Estimates for ideal, clean interfaces

1. Cmcm TaB(010) on P-1 HfZrO4(001) [baddeleyite (001)]: surrogate r²SCAN+rVV10 (remark: this method failed a lab check: work of separation) work of separation 2.92 J/m²
2. 3C-Ag(100) on orthorhombic Sr<sub>3</sub>P<sub>4</sub>(010): surrogate r²SCAN+rVV10 (remark: this method failed a lab check: work of separation) work of separation 1 J/m²
3. Fm-3m ZrN(100) on F-43m CuCl(110): surrogate r²SCAN+rVV10 (remark: this method failed a lab check: work of separation) work of separation 1.08 J/m²
4. pyrite-type PdAs<sub>2</sub>(110) on cubic HfO<sub>2</sub>(110): surrogate r²SCAN+rVV10 (remark: this method failed a lab check: work of separation) work of separation 0.88 J/m²
5. orthorhombic Zr<sub>2</sub>Se(010) on orthorhombic Mo<sub>2</sub>C(101): surrogate r²SCAN+rVV10 work of separation 3.84 J/m²
6. inverse perovskite Ti<sub>3</sub>InN(111) on tetragonal BaNb<sub>4</sub>O<sub>6</sub>(001): surrogate r²SCAN+rVV10 work of separation 2.31 J/m²
7. monoclinic As<sub>2</sub>Te<sub>3</sub>(001) on cubic GaP(100): surrogate r²SCAN+rVV10 work of separation 0.63 J/m²
8. tetragonal Mo<sub>3</sub>B<sub>2</sub>(100) on orthorhombic AgCu<sub>2</sub>PS<sub>4</sub>(010): surrogate r²SCAN+rVV10 (remark: this method failed a lab check: work of separation) work of separation 3.09 J/m²